Neural-network predictions for possibly hypothetical materials (not calculations)

Ba2MgIn2Ni7Sb10 (P-4m2)
functional: ML-r2SCAN+rVV10
K/μ: 2.28